Estimates, from a fitted model

# ML-estimated formation enthalpy [eV/atom]; ML-estimated thermal conductivity k [W/(m K)]; ML-estimated bulk modulus B [GPa]; ML-estimated maximum zone-centre phonon frequency [meV]
Ru₀.₂Ir₀.₈ is -0.01, 121, 340, 25
BrF₃Sn₂ is -1.95, 0.96, 18, 49
BrClTe is -0.42, 0.76, 14, 36
LaTi₂ is 0.00, 7.6, 59, 28
Pd₇Zr₂ is -0.80, 46.8, 180, 25
AuTa is -0.13, 36.5, 210, 19
BaF₆Pt is -2.61, 1.20, 42, 75
MgO2 is -2.08, 14.5, 150, 110
Cu₀.₈Ni₀.₂Ga₂O₄ is -1.88, 4.69, 180, 93
Cl₁₇K₆La₃Zn is -2.42, 0.82, 22, 33
AsCo₂Ga is -0.30, 7.2, 150, 37
Li3Gd3NbAs3O16 is -2.62, 2.02, 90, 120
Ni₆Pr₄Rh₂₃ is -0.26, 20.6, 180, 33
Cu₃N₆Ni₂O₂₂Ti is -0.74, 1.90, 31, 190
Cu₃N₀.₈Br₀.₂O₀.₃₉₆ is -0.03, 2.14, 100, 92
AlInO₃ is -2.68, 13.7, 210, 90
Cl₆Na₂Pb is -1.41, 0.84, 15, 35
Ba(ClO3)2 is -0.89, 1.56, 27, 130
B₃Pd is -0.08, 36.4, 210, 130
BrORh is -0.74, 9.5, 36, 74
Y₀.₉₉H₀.₀₁Ge is -0.97, 19.0, 90, 31
CrNi₂S is -0.41, 5.8, 140, 45
Ag₂O₅Ti₂ is -2.23, 2.08, 140, 91
CaTe₂ is -1.22, 1.66, 39, 25
Ag₅Si₈ is 0.09, 15.0, 90, 49
F₉La₂NaSr is -4.18, 2.09, 75, 54
K₁.₈Rb₀.₂PdF₆ is -2.32, 1.21, 24, 73
EuHf₁₃ is -0.08, 14.0, 100, 20
Nb2Ag4PbO8 is -1.55, 0.65, 80, 99
F₄SnSr (P4/nmm, tetragonal) is -3.23, 1.18, 33, 57
STa₃ is -0.53, 2.79, 220, 50
Ag₃CuSe₂ is -0.17, 0.284, 62, 27